Properties predicted by machine learning for possibly hypothetical materials (not calculations)

## Ac3Zn3Ge2 in Cmcm
ML-r2SCAN results
plasma energy ħω_p: 1.98 eV

## SrVO3 in I4/mcm
ML-r2SCAN results
plasma energy ħω_p: 2.85 eV

## Al3In14Si3Ag2Sb2 in P3m1
ML-r2SCAN results
plasma energy ħω_p: 4.02 eV

## V2TcBi8Sb2Rh2 in P222
ML-r2SCAN results
plasma energy ħω_p: 2.05 eV

## LaPtPdAl2 in P4/nmm
ML-r2SCAN results
plasma energy ħω_p: 4.19 eV

## Cu3NiGe3 in C2/m
ML-r2SCAN results
r2SCAN plasma frequency: 5.38 eV

## Y3Rh3Zn in C2/m
ML-r2SCAN results
plasma energy ħω_p: 2.81 eV

## Ti6Co6Sn3Pt in I4mm
ML-r2SCAN results
plasma energy ħω_p: 2.10 eV

## Ni5PdP2 in Immm
ML-r2SCAN results
plasma energy ħω_p: 3.66 eV

## Pd2CuSn in Fm-3m
ML-r2SCAN results
plasma energy ħω_p: 7.79 eV

## La5Ni2Au3 in Cmcm
ML-r2SCAN results
plasma energy ħω_p: 2.42 eV

## Sc3NCl3 in R-3
ML-r2SCAN+rVV10, from the Fermi surface results
average plasma frequency: 1.61 eV

## AcMg2Al2 in Pbam
ML-r2SCAN results
plasma energy ħω_p: 3.23 eV

## Ti5NbZn4 in P4/mmm
ML-r2SCAN results
plasma energy ħω_p: 2.70 eV

## Zr6FeTa2 in P-62m
ML-r2SCAN results
plasma energy ħω_p: 2.98 eV

## Zr4BBr6 in Pbam
ML-r2SCAN+rVV10 results
plasma energy ħω_p: 1.56 eV

## Ba10Sr7SiRh2 in I4mm
ML-r2SCAN results
plasma energy ħω_p: 1.26 eV

## WCo3 in P-6m2
ML-r2SCAN results
plasma energy ħω_p: 4.36 eV

## Sc5Ni4Rh in P4/mmm
ML-r2SCAN results
plasma energy ħω_p: 5.53 eV

## Cu8Hg4Se9S3 in R-3m
ML-r2SCAN+rVV10 results
plasma energy ħω_p: 2.26 eV

## Mg3ZrCo4 in P4/mmm
ML-r2SCAN results
plasma energy ħω_p: 3.05 eV

## Zn2Cd3Ni5Pt7 in Pmmm
ML-r2SCAN results
plasma energy ħω_p: 4.66 eV

## Ti2In5Cu3Pd in P-1
ML-r2SCAN results
plasma energy ħω_p: 2.74 eV

## SrPdZn11 in C2/m
ML-r2SCAN results
plasma energy ħω_p: 5.49 eV

## La2Ga7Sn in R-3m
ML-r2SCAN results
plasma energy ħω_p: 4.44 eV

## SrRh2Si2 in I4/mmm
ML-r2SCAN results
plasma energy ħω_p: 4.02 eV

## Ir2CuSn4 in R-3m
ML-r2SCAN results
plasma energy ħω_p: 5.51 eV

## Cu2Ga9Al in P4/mmm
ML-r2SCAN results
plasma energy ħω_p: 8.78 eV

## SrZrRh4 in F-43m
ML-r2SCAN results
plasma energy ħω_p: 4.07 eV

## Ca2Cu5Si4HgAu2 in P-6m2
ML-r2SCAN results
plasma energy ħω_p: 5.03 eV

## Pd6GeSb in P4/mmm
ML-r2SCAN results
plasma energy ħω_p: 3.50 eV

## Mg4Zr3Ti2In4Co4 in I-4
ML-r2SCAN results
plasma energy ħω_p: 1.26 eV